Surrogate-model predictions for known or invented materials.

Calculations on As (0001)/MgV2O6 (10-1) with ML-r²SCAN+rVV10 with HSE06 band edges (remark: this method failed a lab check) yield an Ec − EF at the interface of 0.48 eV.